Machine-learning estimates, not calculations

Al(001) bonded to Ga-ended Ti2GaC(0001) (211 MAX structure) was studied in ML-predicted r2SCAN+rVV10 (remark: this method has passed no lab check, and failed one on pairs that react), where its interfacial cleavage energy equals 2.2 J m⁻². Within ML-predicted r2SCAN+rVV10, an AgI(110)/ScNiBi(100) stack is found to have a work of separation (WoS) of 1 J m⁻². Within ML-predicted r2SCAN+rVV10, Y(0001) bonded to Sc2O3(110) (bixbyite structure) (remark: this method failed a lab check: a work of adhesion's change between two substrates) is found to have an interfacial cleavage energy of 1.7 J m⁻². P63/mcm Sc5Si3(0001) on Im-3m Mo(110) was studied in ML-predicted r2SCAN+rVV10, where its work of separation (WoS) equals 3.9 J m⁻².